Estimated by a model fitted to DFT

Task: estimate the ML-predicted HSE result for a pair made of an O self-interstitial and an In-on-Hf substitution in monoclinic HfO₂ (remark: shallow levels aren't counted).
Answer: transition level above valence band (+1/0) 1.25 eV